crystal & space group & method & remark & estimated E$_g$ [eV] \\
\hline
Rb$_{10}$Si$_2$Sn$_3$H$_{30}$O$_{30}$ & Fm$\bar{3}$m & ML-DFT-HSE06 & - & 5.3 \\
NaSbBr$_6$ & C2/m & ML-DFT-HSE06 & - & 1.7 \\
Sr$_7$Ca$_7$Eu$_7$USb$_{15}$ & C2/m & ML-DFT-HSE06 & - & 0.6 \\
CoMo$_5$PdO$_{11}$ & P1 & ML-DFT-HSE06 & - & 0.9 \\
Gd(TeO$_3$)F & P2$_1$/m & ML-DFT-HSE06 & - & 4.7 \\
K3SbO4 & P2/c & ML-evGW0 & - & 5.2 \\
Cs$_2$Er$_2$W$_2$SiO$_{12}$ & P2$_1$2$_1$2$_1$ & ML-PBE0 & 4f levels left out & 6.0 \\
Sr$_2$SnO$_4$ & P$\bar{6}$2m & ML-DD-r2SCANH with spin-orbit coupling & - & 5.6 \\
MgZnGa$_2$GeTe$_3$ & P2$_1$ & ML-DFT-HSE06 & - & 1.5 \\
Ba5SrAg3O8 & Cc & ML-DFT-HSE06 & - & 1.2 \\
ZnFeCoO$_4$ & Imma & ML-DFT-HSE06 & - & 2.8 \\
Rb$_{27}$S$_{26}$Cl & F$\bar{4}$3m & ML-HSEsol & - & 2.5 \\
LaSnNbO$_6$ & P312 & ML-DFT-HSE06 & - & 4.6 \\
BaCa$_2$O$_3$ & P$\bar{3}$m1 & ML-DD-r2SCANH with spin-orbit coupling & - & 5.1 \\
Sr$_7$(HSbO$_4$)$_4$(SbO$_4$)$_2$ & P$\bar{1}$ & ML-DFT-HSE06 & - & 4.1 \\
Cs$_2$Bi$_4$O$_{11}$ & C2/m & ML-DFT-HSE06 & - & 1.8 \\
PH$_3$O$_4$ & P2 & ML-DFT-HSE06 & - & 8.0 \\
La$_6$Si$_2$GeTe$_3$ & R$\bar{3}$m & ML-DFT-HSE06 & - & 0.0 \\
SmAs3O6 & P2_1 & ML-DFT-HSE06 & 4f levels left out & 4.5 \\
CsNaBi2Cl8 & P-1 & ML-DFT-HSE06 & - & 4.4 \\
Sr$_3$Bi$_2$RuO$_9$ & P$\bar{3}$c1 & ML-DFT-HSE06 & - & 0.1 \\
La$_6$Hf$_8$ZnNiO$_{24}$ & P4mm & ML-DFT-HSE06 & - & 0.8 \\
RbLiSn$_2$F$_3$I$_3$ & P1 & ML-DD-r2SCANH with spin-orbit coupling & - & 4.0 \\
Bi$_4$Te$_4$SeS & P31m & ML-DFT-HSE06 & - & 0.8 \\